Machine-learning estimates, not calculations

At the estimated HSE06 level, the K-As pair (K_Ga–As_Ga) in wurtzite gallium nitride shows a binding energy (positive if they attract) (As_Ga(+2) + K_Ga(-2) → As_Ga–K_Ga(0)) of 2.12 eV.

At the surrogate HSE06 level, Cl on C's site next to N on C's site in 3C-SiC in F-43m (remark: shallow levels aren't counted) shows a transition level above valence band (+3/+2) of 1.2 eV.

At the ML-estimated HSE06 level, W on Ga's site next to a vacancy of Sb in zinc-blende GaSb in F-43m shows a binding energy (positive if they attract) (between neutral defects) of 1.33 eV.

According to surrogate HSE06, the H-Re pair (H_i–Re_Hf) in monoclinic hafnium oxide in P2_1/c (remark: shallow levels aren't counted) has a transition level above valence band (0/-1) of 4.12 eV.